Estimates for ideal, clean interfaces

orthorhombic Ti3B4(001) on top of trigonal Sm2O2S(0001) | ML-predicted r2SCAN+rVV10 (remark: this method failed a lab check: work of separation) | work of separation 2.22 J/m²
rhombohedral NiS(11-20) on top of hexagonal YSi2(10-11) | ML-predicted r2SCAN+rVV10 | work of separation 1.96 J/m²
Td-TaIrTe4(001) on top of monoclinic ZrTe3(10-1) | ML-predicted r2SCAN+rVV10 | work of separation 0.33 J/m²
kesterite-type Cu2ZnGeTe4(100) on top of orthorhombic PdSe2(001) | ML-predicted r2SCAN+rVV10 | work of separation 0.28 J/m²
hexagonal Si3N4(0001) on top of GaSe(0001) [P6_3/mmc] | ML-predicted r2SCAN+rVV10 | work of separation 0.47 J/m²
cubic Ba2MgWO6(110) on top of Nowotny–Juza LiZnN(110) | ML-predicted r2SCAN+rVV10 | work of separation 1.05 J/m²
hexagonal close-packed Os(0001) on top of cubic RuAl(100) | ML-predicted r2SCAN+rVV10 | work of separation 5.52 J/m²
orthorhombic Cs2Se3(010) on top of α-NdB3O6(10-1) | ML-predicted r2SCAN+rVV10 | work of separation 0.55 J/m²
hexagonal PtSb(10-10) on top of chalcopyrite MgGeP2(110) | ML-predicted r2SCAN+rVV10 (remark: this method failed a lab check: work of separation) | work of separation 1.4 J/m²
hexagonal BaAg5(11-21) on top of orthorhombic Fe3Al2Si4(010) | ML-predicted r2SCAN+rVV10 | work of separation 2.06 J/m²
tetragonal InBi(001) on top of orthorhombic VB(010) | ML-predicted r2SCAN+rVV10 | work of separation 2.59 J/m²
body-centered cubic Nb(110) on top of hexagonal Co(0001) | ML-predicted r2SCAN+rVV10 | work of separation 4.74 J/m²
B2 ThTe(100) on top of B2 PrCd(111) | ML-predicted r2SCAN+rVV10 | work of separation 2.21 J/m²
monoclinic CoGe(100) on top of B2 HoHg(100) | ML-predicted r2SCAN+rVV10 | work of separation 3.44 J/m²
cubic HoTl(111) on top of cubic PrB6(111) | ML-predicted r2SCAN+rVV10 | work of separation 1.98 J/m²
hexagonal WC(10-10) on top of t-ZrO2(001) | ML-predicted r2SCAN+rVV10 (remark: this method failed a lab check: work of separation) | work of separation 1.1 J/m²
Cmcm ScGe2(010) on Cmc21 BaZnF4(110) | ML-predicted r2SCAN+rVV10 (remark: this method failed a lab check: work of separation) | work of separation 1.47 J/m²
413 MAX phase AlTi4N3(0001) on top of trigonal Pr2O2S(0001) | ML-predicted r2SCAN+rVV10 (remark: this method failed a lab check: work of separation) | work of separation 2.13 J/m²
cubic Bi2Sn2O7(110) on top of cubic GaP(110) | ML-predicted r2SCAN+rVV10 | work of separation 0.91 J/m²
tetragonal TaTe4(100) on top of cubic antiperovskite Na3OCl(110) | ML-predicted r2SCAN+rVV10 (remark: this method failed a lab check: work of separation) | work of separation 0.39 J/m²
Ni(001)–monazite-structured LaPO4(010) interface | ML-predicted r2SCAN+rVV10 (remark: this method failed a lab check: a work of adhesion's change between two substrates) | work of separation 0.81 J/m²
monoclinic TaTe2(20-1) on top of face-centered cubic Pd(111) | ML-predicted r2SCAN+rVV10 | work of separation 1.75 J/m²
Im-3m Na(110) on Fm-3m ErAs(100) | ML-predicted r2SCAN+rVV10 | work of separation 0.72 J/m²
hexagonal AgCoO2(0001) on top of tetragonal CuGaSe2(103) | ML-predicted r2SCAN+rVV10 | work of separation 1.44 J/m²
monoclinic CuAl(001) on top of tetragonal GeO2(110) | ML-predicted r2SCAN+rVV10 (remark: this method failed a lab check: work of separation) | work of separation 1.67 J/m²
K(110) on Si2N2O(010) (sinoite structure) | ML-predicted r2SCAN+rVV10 (remark: this method failed its lab check) | work of separation 1.21 J/m²
cubic Laves phase LuIr2(111) on top of hexagonal MoS2(0001) | ML-predicted r2SCAN+rVV10 (remark: this method failed a lab check: work of separation) | work of separation 1.78 J/m²
hexagonal Cd(0001) on top of rhombohedral Ni3C(11-23) | ML-predicted r2SCAN+rVV10 | work of separation 2.55 J/m²
hexagonal Hf5Si3(10-10) on top of orthorhombic RuB2(110) | ML-predicted r2SCAN+rVV10 | work of separation 4.7 J/m²
hexagonal PdTe(10-10) on top of rhombohedral PtTe(0001) | ML-predicted r2SCAN+rVV10 | work of separation 0.49 J/m²
t-HfO2(001) on top of tetragonal RbAlF4(001) | ML-predicted r2SCAN+rVV10 | work of separation 0.17 J/m²
rhombohedral RbHoSe2(0001) on top of trigonal CaMg2N2(0001) | ML-predicted r2SCAN+rVV10 | work of separation 0.2 J/m²